# ML estimates (not calculations)

We ran an ML model of a dielectric-dependent hybrid + spin-orbit coupling on the SrxPb1−xSnO3 (x = 0.5)/LaxBi1−xScO3 (x = 0.5) heterojunction, (001) orientation, at the in-plane lattice constant of KTa0.5Sb0.5O3 (remark: this method failed a lab check) and found that its electron barrier from the first layer into the second layer is 0.81 eV.
When the KTaxNb1−xO3 (x = 0.5)/KTaxNb1−xO3 (x = 0.75) heterojunction, (001) orientation, at the in-plane lattice constant of KNbO3 is calculated with an ML model of a dielectric-dependent hybrid + spin-orbit coupling (remark: this method failed a lab check), the electron barrier from the first layer into the second layer is 0.13 eV.
When the β-(InxGa1−x)2O3 (x = 0.125)/β-AlGaO3 heterojunction, (010) orientation, at the in-plane lattice constant of β-In0.25Ga1.75O3 is calculated with an ML model of a dielectric-dependent hybrid + spin-orbit coupling (remark: this method failed a lab check), the electron barrier from the first layer into the second layer is 1.21 eV.
When the LaGaxSc1−xO3 (x = 0.75)/BiScO3 heterojunction, (001) orientation, at the in-plane lattice constant of LaAl0.25In0.75O3 is calculated with an ML model of a dielectric-dependent hybrid + spin-orbit coupling (remark: this method failed a lab check), the electron barrier from the first layer into the second layer is -1.84 eV.
We ran an ML model of a dielectric-dependent hybrid + spin-orbit coupling on the β-Al0.5In0.25Ga1.25O3/β-(AlxGa1−x)2O3 (x = 0.375) heterojunction, (−201) orientation, at the in-plane lattice constant of β-Al1.5Ga0.5O3 (remark: this method failed a lab check) and found that its electron barrier from the first layer into the second layer is 0.44 eV.
When the SrSnO3/LaLuxY1−xO3 (x = 0.75) heterojunction, (001) orientation, at the in-plane lattice constant of KTa0.5Nb0.5O3 is calculated with an ML model of a dielectric-dependent hybrid + spin-orbit coupling (remark: this method failed a lab check), the electron barrier from the first layer into the second layer is 3.22 eV.
We ran an ML model of a dielectric-dependent hybrid + spin-orbit coupling on Ba0.5Sr0.5TiO3/PbTiO3 on Ba0.5Pb0.5Zr0.5Ge0.5O3(001) (remark: this method failed a lab check) and found that its electron barrier from the first layer into the second layer is -0.04 eV.
We ran an ML model of a dielectric-dependent hybrid + spin-orbit coupling on the β-Al0.25In0.25Ga1.5O3/β-(AlxIn1−x)2O3 (x = 0.75) heterojunction, (010) orientation, at the in-plane lattice constant of β-Ga2O3 (remark: this method failed a lab check) and found that its electron barrier from the first layer into the second layer is 0.82 eV.
When the β-Al0.5In0.25Ga1.25O3/β-AlxIn1−xGaO3 (x = 0.75) heterojunction, (−201) orientation, at the in-plane lattice constant of β-In0.25Ga1.75O3 is calculated with an ML model of a dielectric-dependent hybrid + spin-orbit coupling (remark: this method failed a lab check), the electron barrier from the first layer into the second layer is 0.24 eV.
We ran an ML model of a dielectric-dependent hybrid + spin-orbit coupling on the PbTiO3/LaAlO3 heterojunction, (001) orientation, at the in-plane lattice constant of LaAl0.75Sc0.25O3 (remark: this method failed a lab check) and found that its electron barrier from the first layer into the second layer is 1.99 eV.
We ran an ML model of a dielectric-dependent hybrid + spin-orbit coupling on the AgTaO3/CaHfO3 heterojunction, (001) orientation, at the in-plane lattice constant of K0.5Na0.5NbO3 (remark: this method failed a lab check) and found that its electron barrier from the first layer into the second layer is 2.55 eV.
When β-Al1.25In0.25Ga0.5O3/β-Al1.25Ga0.75O3 on β-AlGaO3(010) is calculated with an ML model of a dielectric-dependent hybrid + spin-orbit coupling (remark: this method failed a lab check), the electron barrier from the first layer into the second layer is 0.65 eV.
When the β-AlGaO3/β-AlxIn1−xGaO3 (x = 0.75) heterojunction, (001) orientation, at the in-plane lattice constant of β-Al0.75Ga1.25O3 is calculated with an ML model of a dielectric-dependent hybrid + spin-orbit coupling (remark: this method failed a lab check), the electron barrier from the first layer into the second layer is -0.55 eV.
We ran an ML model of a dielectric-dependent hybrid + spin-orbit coupling on the β-(InxGa1−x)2O3 (x = 0.125)/β-(AlxGa1−x)2O3 (x = 0.625) heterojunction, (010) orientation, at the in-plane lattice constant of β-Lu2O3 (remark: this method failed a lab check) and found that its electron barrier from the first layer into the second layer is 1.45 eV.
We ran an ML model of a dielectric-dependent hybrid + spin-orbit coupling on the LaxY1−xLuO3 (x = 0.5)/SrxPb1−xZrO3 (x = 0.5) heterojunction, (001) orientation, at the in-plane lattice constant of La0.5Bi0.5In0.5Lu0.5O3 (remark: this method failed a lab check) and found that its electron barrier from the first layer into the second layer is -1.82 eV.
When the β-(AlxGa1−x)2O3 (x = 0.375)/β-AlGaO3 heterojunction, (010) orientation, at the in-plane lattice constant of β-Al0.25Ga1.75O3 is calculated with an ML model of a dielectric-dependent hybrid + spin-orbit coupling (remark: this method failed a lab check), the electron barrier from the first layer into the second layer is 0.31 eV.
When the LaAlxY1−xO3 (x = 0.5)/BaxSr1−xTiO3 (x = 0.5) heterojunction, (001) orientation, at the in-plane lattice constant of SrZr0.75Sn0.25O3 is calculated with an ML model of a dielectric-dependent hybrid + spin-orbit coupling (remark: this method failed a lab check), the electron barrier from the first layer into the second layer is -3.08 eV.
We ran an ML model of a dielectric-dependent hybrid + spin-orbit coupling on the β-Lu2O3/β-(AlxGa1−x)2O3 (x = 0.75) heterojunction, (−201) orientation, at the in-plane lattice constant of β-Al1.25Ga0.75O3 (remark: this method failed a lab check) and found that its electron barrier from the first layer into the second layer is -0.28 eV.
When the LaGaO3/PbTiO3 heterojunction, (001) orientation, at the in-plane lattice constant of SrSnO3 is calculated with an ML model of a dielectric-dependent hybrid + spin-orbit coupling (remark: this method failed a lab check), the electron barrier from the first layer into the second layer is -1.94 eV.
When PbZr0.75Sn0.25O3/YSc0.5Lu0.5O3 on LaScO3(001) is calculated with an ML model of a dielectric-dependent hybrid + spin-orbit coupling (remark: this method failed a lab check), the electron barrier from the first layer into the second layer is 2.94 eV.
When the CaTiO3/PbTiO3 heterojunction, (001) orientation, at the in-plane lattice constant of NdGaO3 is calculated with an ML model of a dielectric-dependent hybrid + spin-orbit coupling (remark: this method failed a lab check), the electron barrier from the first layer into the second layer is -0.33 eV.
We ran an ML model of a dielectric-dependent hybrid + spin-orbit coupling on the β-(AlxGa1−x)2O3 (x = 0.625)/β-(AlxGa1−x)2O3 (x = 0.25) heterojunction, (001) orientation, at the in-plane lattice constant of β-Ga2O3 (remark: this method failed a lab check) and found that its electron barrier from the first layer into the second layer is -0.72 eV.
We ran an ML model of a dielectric-dependent hybrid + spin-orbit coupling on the β-Al0.75In0.5Ga0.75O3/β-(AlxGa1−x)2O3 (x = 0.25) heterojunction, (010) orientation, at the in-plane lattice constant of β-AlGaO3 (remark: this method failed a lab check) and found that its electron barrier from the first layer into the second layer is 0.66 eV.
We ran an ML model of a dielectric-dependent hybrid + spin-orbit coupling on the LaInO3/SrZrO3 heterojunction, (001) orientation, at the in-plane lattice constant of LaScO3 (remark: this method failed a lab check) and found that its electron barrier from the first layer into the second layer is 0.28 eV.
When β-Al1.5In0.25Ga0.25O3/β-Al1.25In0.5Ga0.25O3 on β-Al0.75In0.5Ga0.75O3(−201) is calculated with an ML model of a dielectric-dependent hybrid + spin-orbit coupling (remark: this method failed a lab check), the electron barrier from the first layer into the second layer is -0.26 eV.
When Sr0.5Pb0.5Zr0.5Hf0.5O3/La0.5Bi0.5Al0.25Sc0.75O3 on BaZrO3(001) is calculated with an ML model of a dielectric-dependent hybrid + spin-orbit coupling (remark: this method failed a lab check), the electron barrier from the first layer into the second layer is -0.83 eV.
When the β-Al0.25In0.25Ga1.5O3/β-(InxGa1−x)2O3 (x = 0.125) heterojunction, (−201) orientation, at the in-plane lattice constant of β-Al1.5In0.25Ga0.25O3 is calculated with an ML model of a dielectric-dependent hybrid + spin-orbit coupling (remark: this method failed a lab check), the electron barrier from the first layer into the second layer is -0.15 eV.
When the β-AlInxGa1−xO3 (x = 0.5)/β-(InxGa1−x)2O3 (x = 0.125) heterojunction, (010) orientation, at the in-plane lattice constant of β-Al0.5Ga1.5O3 is calculated with an ML model of a dielectric-dependent hybrid + spin-orbit coupling (remark: this method failed a lab check), the electron barrier from the first layer into the second layer is -0.25 eV.
We ran an ML model of a dielectric-dependent hybrid + spin-orbit coupling on the AgTaO3/LaInxSc1−xO3 (x = 0.5) heterojunction, (001) orientation, at the in-plane lattice constant of Ba0.5Ca0.5HfO3 (remark: this method failed a lab check) and found that its electron barrier from the first layer into the second layer is 2.61 eV.
We ran an ML model of a dielectric-dependent hybrid + spin-orbit coupling on β-Al1.25Ga0.75O3/β-Al1.5Ga0.5O3 on β-Al1.25In0.5Ga0.25O3(001) (remark: this method failed a lab check) and found that its electron barrier from the first layer into the second layer is 0.16 eV.
We ran an ML model of a dielectric-dependent hybrid + spin-orbit coupling on the YxBi1−xInO3 (x = 0.5)/KTaO3 heterojunction, (001) orientation, at the in-plane lattice constant of Ba0.5Ca0.5TiO3 (remark: this method failed a lab check) and found that its electron barrier from the first layer into the second layer is -1.37 eV.
We ran an ML model of a dielectric-dependent hybrid + spin-orbit coupling on AgNbO3/Ca0.5Pb0.5Hf0.5Ge0.5O3 on CaHfO3(001) (remark: this method failed a lab check) and found that its electron barrier from the first layer into the second layer is 2.48 eV.